Estimates from a network trained on simulations for possibly hypothetical materials:

interface of In₀.₁₂₅Ga₀.₈₇₅Sb with In₀.₈₁₂₅Al₀.₁₈₇₅As on a (001) InP substrate by ML-HSE06+SOC (remark: this method failed a lab check) -> VBO (In₀.₁₂₅Ga₀.₈₇₅Sb relative to In₀.₈₁₂₅Al₀.₁₈₇₅As) 0.9 eV